formula & functional & remark & unrelaxed W_sep [J/m²] \\
\hline
crystalline WTiC2 gate electrode on a-HfO2 & ML-r2SCAN meta-GGA & a learned potential made the glass & 1.56 \\
crystalline Zr3Nb gate electrode on a-SiO2 & ML-r2SCAN meta-GGA & a learned potential made the glass & 3.28 \\